ML estimates for known or invented materials (not simulated directly)

With ML-r2SCAN with HSE06's shift, we obtain for a-In9Sc6Se20S65 (at.%) (remark: a learned potential made the glass; this method failed a lab check) an estimated Tauc gap energy ET of 1.9 eV.